Estimates for ideal, clean interfaces

Q: What does ML-estimated r2SCAN+rVV10 give for orthorhombic Zr2Se(010) on a cubic NbC(100) substrate?
A: The work of separation is 2.5 J/m².

Task: estimate the ML-estimated r2SCAN+rVV10 result for cubic NiMnSb(111) on a trigonal SiO2(10-10) substrate (remark: this method failed a lab check: work of separation).
Answer: work of separation 2.6 J/m²

Task: estimate the ML-estimated r2SCAN+rVV10 result for TaN(10-10) [P-62m] on an orthorhombic LiC(101) substrate (remark: this method failed a lab check: work of separation).
Answer: work of separation 2.1 J/m²

Q: What does ML-estimated r2SCAN+rVV10 give for I4/mcm Mo2B(101) on Pm-3m ScPt3(100)?
A: The work of separation is 4.9 J/m².